Formula  Space group  Method  Unscreened plasma frequency [eV]
MoHS  R3m  ML-r²SCAN  3.82